Task: estimate the ML-r²SCAN result for AsO10PPb2Sc2 [P3_1, trigonal].
Answer: maximum TSM electromechanical coupling k² 6.6 %

Task: estimate the ML-r2SCAN+rVV10 result for AgCa2GaS4 [P2_1/c, monoclinic].
Answer: Ranganathan–Ostoja-Starzewski anisotropy index 0.48

Task: estimate the ML-r2SCAN+rVV10 result for Au4GaPt [C2/m, monoclinic].
Answer: formation enthalpy with spin-orbit coupling -0.09 eV atom⁻¹

Task: estimate the ML-r2SCAN+U result for Ba2F6Ni [P4_2/mnm, tetragonal].
Answer: 13 component of the elastic stiffness tensor in Voigt notation 47 GPa

Q: What does ML-r²SCAN give for La12Mn8Rh5Se15 [Cmmm, orthorhombic]?
A: The cohesive energy of the solid is 5.03 eV atom⁻¹.

Task: estimate the ML-r2SCAN+rVV10 result for KMnTe2 [Fmm2, orthorhombic].
Answer: saturation magnetisation μ_0M_s 0.341 T

Q: What does ML-r2SCAN+rVV10 give for Ti2Se5 [P-3m1]?
A: The crystal density is 5.19 g/cc.

Task: estimate the ML-r2SCAN+rVV10 result for CaOSSn [Pbcm, orthorhombic].
Answer: m*_h,∥c 0.73 m0